Estimates, from a fitted model

ML-estimated fundamental band gap (MgScCuS3): 2.27 electron volts
ML-estimated fundamental band gap (Sn0.86In0.14O2): 3.54 electron volts
ML-estimated fundamental band gap (Zn2SnGeAs4): 0.89 electron volts
ML-estimated fundamental band gap (Tl2Si2Hg3S8): 2.60 electron volts